ML-DFT-HSE06 gives rhombohedral MgAlBiTeS$_{3}$ (space group R-3m, rhombohedral) an estimated band-gap energy of 1.63 eV.
ML-r2SCAN+D4 gives monoclinic BiCu$_{2}$CrS$_{4}$ (10-1) (space group P2$_{1}$/m, monoclinic) an ionization potential (IP) of 4.71 eV.